At the ML-r²SCAN+rVV10 level, WSSe monolayer (Se side down)/graphite shows an unrelaxed interfacial cleavage energy of 0.33 J/m^2.
At the ML-r²SCAN+rVV10 with HSE06 band edges level, BiOBr monolayer/Sn (101) (remark: this method failed a lab check) shows a barrier height ΦBn of -0.35 eV.